Estimated by a model fitted to DFT

At the surrogate HSE06 level, N on O's site next to Ti on In's site in bixbyite In2O3 in Ia-3 (remark: shallow levels aren't counted) shows a transition level ε(2+/0) measured from the VBM of 1.52 eV.
According to ML-estimated HSE06, a Coᵢ-S_O pair in monoclinic HfO₂ (remark: shallow levels aren't counted) has a transition level ε(7+/6+) measured from the VBM of 0.73 eV.